compound, theory, remark, φ_Bn [eV]
monoclinic HfTe₃(001) on top of rhombohedral Sb₂Te₂Se(0001), ML-r²SCAN+rVV10 with HSE06 band edges, this method failed a lab check, 0.25
tetragonal Ti₅Si₄(001) on top of triclinic CaGe₂O₅(100), ML-r²SCAN+rVV10 with HSE06 band edges, this method failed a lab check, 0.71
P63/mmc Nb4AlC3(0001) on P63/mmc K3Sb(0001), ML-r²SCAN+rVV10 with HSE06 band edges, this method failed a lab check, -0.01
Pm-3m AuZn(110) on Fdd2 Ba3P4(100), ML-r²SCAN+rVV10 with HSE06 band edges, this method failed a lab check, 0.38
tetragonal Pd₄S(100) on top of orthorhombic BaZnOS(010), ML-r²SCAN+rVV10 with HSE06 band edges, this method failed a lab check, 1.29
Fm-3m Pd(111) on R-3m TlSbTe2(0001), ML-r²SCAN+rVV10 with HSE06 band edges, this method failed a lab check, -0.03
tetragonal TiGa₃(001) on top of columbite MgNb₂O₆(110), ML-r²SCAN+rVV10 with HSE06 band edges, this method failed a lab check, 0.97
orthorhombic Nb₅B₆(010) on top of monoclinic Sc₂Si₂O₇(110), ML-r²SCAN+rVV10 with HSE06 band edges, this method failed a lab check, 1.46
Pa-3 CuS2(100) on R-3c AlF3(01-12), ML-r²SCAN+rVV10 with HSE06 band edges, this method failed a lab check, 3.19
"cubic TaN(100) on top of cubic BaZrO₃(100), fit 2", ML-r²SCAN+rVV10 with HSE06 band edges, this method failed a lab check, 0.40
tetragonal Mo₅Si₃(110) on top of stannite Cu₂CdSnTe₄(001), ML-r²SCAN+rVV10 with HSE06 band edges, this method failed a lab check, 0.26
cubic TiRu(100) on top of cubic CaO(100), ML-r²SCAN+rVV10 with HSE06 band edges, this method failed a lab check, 1.35